Pt(111)/monolayer SnSe junction
functional: ML-r2SCAN+rVV10 with HSE06 band edges
remark: this method failed a lab check
n-type Schottky barrier: 0.87 eV